All results below come from a machine-learned surrogate that estimates what the named method would give; none is a calculation or measurement. Some random noise has been added.

The ML-estimated HSE06 number for the defect binding energy (pair and separate parts all uncharged, positive means bound) of the Sr vacancy next to interstitial Mn in SrTiO3 is 5.2 eV.
Modelling a vacant site bordered by two P and two C in substitutional positions in germanium with ML-estimated HSE06, one finds that the total binding energy (energy released on assembling the neutral cluster from isolated neutral defects) is 3.5 eV.
In ML-estimated r2SCAN, the relaxed work of separation (impurity left on the energetically preferred surface) associated with Zn(0001) on rock salt-type LiCl(001) with 1.3e15 atoms/cm² of H between them (remark: not checked against measurements) is about 0.00 J/m².
We consider a defect pair in bulk 2H-MoS2 with Zn at an interstitial site next to a single Fe interstitial, for which the ML-estimated HSE06 pair binding strength (energy by which the neutral pair lies below its separate neutral constituents) is 1.3 eV.
Evaluating the work of separation (relaxed, with the impurity staying on whichever surface gives the lower energy) for an interface holding N at a coverage of 0.19 ML between W(110) and orthorhombic perovskite-type YAlO3(010) (remark: this method failed a lab check: a work of adhesion's change between two substrates) with ML-estimated r2SCAN+rVV10 gives 2.8 J/m2.
The pairwise binding energy that ML-estimated HSE06 assigns to Br on the Si sublattice and Mn substituting for Ge side by side in SiGe (remark: all defects neutral) is 2.3 eV.
Question: For CuAu(101)/Co2Si-type Ni2Si(210) with an amount of C equivalent to 0.44 ML between film and substrate (remark: not checked against measurements), what is the relaxed work of adhesion in ML-estimated r2SCAN? Answer: 1.9 J/m².
With ML-estimated HSE06, the pair binding strength (energy by which the neutral pair lies below its separate neutral constituents) for the first-neighbour pair formed by an interstitial Cu atom and a single F atom replacing Si in Si (Fd-3m) is about 2.43 eV.
Our ML-estimated HSE06 estimate of the binding energy (energy released when two neutral defects form a neutral pair) for germanium containing Hf at an interstitial site and the Li-on-Ge substitution as nearest neighbours is about 2.8 eV.
This section concerns the Sb(0001)-on-La2O3(0001) (A-type sesquioxide structure) interface carrying F at an areal density of 4.2 nm^-2 (remark: not checked against measurements), whose relaxed work of separation in ML-estimated r2SCAN is 0.7 J/m2.
Estimated binding energy (energy released when two neutral defects form a neutral pair) for the 1NN complex of Sr at a site normally held by Si with As substituting for Si in 3C-SiC (ML-estimated HSE06): 1.9 eV.
Turning to a single Bi atom replacing O and one Fe atom in place of a host La atom side by side in LaAlO3 (R-3c) (remark: all defects neutral), the ML-estimated HSE06 binding energy amounts to 5.4 eV.
Our ML-estimated r2SCAN estimate of the bulk-to-interface segregation energy for a single H interstitial at the junction of Ti5Si3 and SiGe(001) (remark: an idealized interface) is -1.4 eV.
